Estimates for ideal, clean interfaces

Task: estimate the estimated r2SCAN+rVV10 result for cubic TiN (100)/monoclinic NbAs2 (20-1).
Answer: work of separation W_sep 1.31 J/m²

Task: estimate the estimated r2SCAN+rVV10 result for hexagonal Pd2Si (10-10)/Heusler Co2MnSn (111).
Answer: work of separation W_sep 3.99 J/m²

Task: estimate the estimated r2SCAN+rVV10 result for hexagonal Zn (0001)/monoclinic TaTe2 (20-1).
Answer: work of separation W_sep 0.66 J/m²

Q: What does estimated r2SCAN+rVV10 give for hexagonal WS2 (0001)/β-Zr2N2S (0001)?
A: The work of separation W_sep is 0.33 J/m².

Task: estimate the estimated r2SCAN+rVV10 result for monoclinic Ga2O3 (100)/cubic CsPbBr3 (100).
Answer: work of separation W_sep 0.47 J/m²

Task: estimate the estimated r2SCAN+rVV10 result for hexagonal Zr (10-11)/hexagonal MnAs (10-10).
Answer: work of separation W_sep 3.17 J/m²

Q: What does estimated r2SCAN+rVV10 give for Pnma Ir2Si(010) on P21/m ZrSe3(001) (remark: this method failed a lab check: work of separation)?
A: The work of separation W_sep is 1.24 J/m².

Task: estimate the estimated r2SCAN+rVV10 result for R-3m Ti5Al2C3(0001) on I41/amd GdVO4(110) (remark: this method failed a lab check: work of separation).
Answer: work of separation W_sep 2.83 J/m²

Task: estimate the estimated r2SCAN+rVV10 result for cubic LaH2 (111)/rock-salt ThP (100).
Answer: work of separation W_sep 1.28 J/m²

Task: estimate the estimated r2SCAN+rVV10 result for orthorhombic Mo2C (101)/tetragonal CrO2 (110).
Answer: work of separation W_sep 2.92 J/m²

Task: estimate the estimated r2SCAN+rVV10 result for cubic LuMg (100)/hexagonal BaAg5 (10-10).
Answer: work of separation W_sep 2.63 J/m²

Q: What does estimated r2SCAN+rVV10 give for zinc-blende AlSb (111)B/layered LiNbO2 (0001)?
A: The work of separation W_sep is 0.97 J/m².

Q: What does estimated r2SCAN+rVV10 give for TaN (11-20) (P-6m2)/hexagonal Ti5Si3 (0001)?
A: The work of separation W_sep is 4 J/m².

Q: What does estimated r2SCAN+rVV10 give for Fm-3m Ir(110) on Pbam Ca2SnO4(101) (remark: this method failed a lab check: work of separation)?
A: The work of separation W_sep is 1.81 J/m².

Task: estimate the estimated r2SCAN+rVV10 result for Al(111) on YPO4(100) (zircon structure) (remark: this method failed a lab check: a work of adhesion's change between two substrates).
Answer: work of separation W_sep 0.6 J/m²

Q: What does estimated r2SCAN+rVV10 give for hexagonal Co (10-11)/monoclinic Hf2Te (001)?
A: The work of separation W_sep is 2.24 J/m².

Q: What does estimated r2SCAN+rVV10 give for monoclinic Ni3Sn4 (100)/hexagonal Pt2Ge (10-10)?
A: The work of separation W_sep is 2.93 J/m².

Task: estimate the estimated r2SCAN+rVV10 result for monoclinic ZrSe3 (101)/cubic RbI (100).
Answer: work of separation W_sep 0.23 J/m²

Task: estimate the estimated r2SCAN+rVV10 result for orthorhombic Pt3Ge2 (001)/hexagonal Ti5Si3 (0001).
Answer: work of separation W_sep 3.59 J/m²

Q: What does estimated r2SCAN+rVV10 give for γ-Bi2MoO6 (100)/chalcopyrite CaGeN2 (101)?
A: The work of separation W_sep is 2.09 J/m².

Task: estimate the estimated r2SCAN+rVV10 result for fcc Cu (100)/orthorhombic YGe (010).
Answer: work of separation W_sep 2.56 J/m²

Task: estimate the estimated r2SCAN+rVV10 result for cubic Ir (111)/hexagonal La (0001).
Answer: work of separation W_sep 4.39 J/m²

Task: estimate the estimated r2SCAN+rVV10 result for cubic LaRu2 (110)/bcc Mo (110).
Answer: work of separation W_sep 4.51 J/m²

Task: estimate the estimated r2SCAN+rVV10 result for cubic YPd3 (111)/fcc Pt (100).
Answer: work of separation W_sep 3.89 J/m²

Task: estimate the estimated r2SCAN+rVV10 result for NiAl (110) bonded to C49-structured TiSi2 (111) (remark: this method has passed no lab check, and failed one on pairs that react).
Answer: work of separation W_sep 2.46 J/m²

Q: What does estimated r2SCAN+rVV10 give for NiAs-type RhTe (10-11)/InSe (0001) (P6_3/mmc) (remark: this method failed a lab check: work of separation)?
A: The work of separation W_sep is 0.25 J/m².

Task: estimate the estimated r2SCAN+rVV10 result for Mn5Si3-type Y5Si3 (10-10)/tetragonal AgLaOS (102) (remark: this method failed a lab check: work of separation).
Answer: work of separation W_sep 2.21 J/m²

Task: estimate the estimated r2SCAN+rVV10 result for orthorhombic YSi (001)/tetragonal TaO2 (110).
Answer: work of separation W_sep 1.86 J/m²

Task: estimate the estimated r2SCAN+rVV10 result for hexagonal Ti (0001)/monoclinic ScNbO4 (010) (remark: this method failed a lab check: work of separation).
Answer: work of separation W_sep 2.91 J/m²

Q: What does estimated r2SCAN+rVV10 give for hexagonal Dy (0001)/hexagonal Nb5N6 (0001)?
A: The work of separation W_sep is 3.22 J/m².

Task: estimate the estimated r2SCAN+rVV10 result for CsCl-type ThTe (111)/pyrite-type PdSb2 (111).
Answer: work of separation W_sep 3.07 J/m²

Task: estimate the estimated r2SCAN+rVV10 result for cubic TmAu (110)/cubic AuZn (110).
Answer: work of separation W_sep 2.49 J/m²